Approximate values from a learned model (not simulated directly).

TaTiNpLiC2S2(0001) slab [No. 166] by ML-r2SCAN → work function 1.82 eV
Zr8Al32Co3Rh [P4/mmm] by ML-r2SCAN → G 83 GPa
CsLi2YF6 [C2/m] by ML-r2SCAN → effective mass of electrons 0.61 m_0
Zn4PtCu3 [No. 215] by ML-r2SCAN → bulk modulus B 146 GPa